Formula & Functional & Remark & Work of separation [J/m²] \\
\hline
CuZn(110) on a N-terminated antiperovskite-structured Ti3AlN(001) substrate & ML-r²SCAN+rVV10 & this method failed a lab check & 2.44 \\